Estimated by a model fitted to DFT

compound & system & functional & binding energy when E_F lies at the host's own trapped hole's level [eV] \\
\hline
monoclinic ZrO2 & extra Cr atom between lattice sites next to Sr substituting for Zr & surrogate HSE06 & 0.01 \\